ML-r2SCAN+rVV10 predicts that Fe(110) deposited on YB₆(111) (remark: this method failed a lab check) has an interfacial cleavage energy of 3.11 J m-2.

ML-r2SCAN+rVV10 gives a-Se₃₅S₂₅Sb₂₂Te₁₈ (remark: a learned potential made the glass) a density of 4.70 g/cm^3.

ML-r2SCAN predicts that an isolated Ir solute atom in gold has a solution energy relative to the elemental solute of 1.30 eV.

ML-r2SCAN+rVV10 predicts that a-HfO₂–SiO₂–BaO–TiO₂ (34 mol% HfO₂, 26 mol% SiO₂, 24 mol% BaO, 16 mol% TiO₂) (remark: a learned potential made the glass) has a density of 5.60 g/cm^3.

ML-r2SCAN gives Sc₈As₃PS₃(0001) [R3̄m] a vacuum work function of 4.22 eV.

ML-r2SCAN+U gives Ba₄IrO₆(O₂) [P3₁21] an estimated energy gap of 0.49 eV.

ML-r2SCAN+rVV10 predicts that monolayer MoS2 on NbSe2 has a rigid work of separation of 0.30 J m-2.

ML-r2SCAN+D3 gives a-O₇₅Ge₁₃As₁₂ (remark: a learned potential made the glass) a ΔEf of -2.04 eV per atom.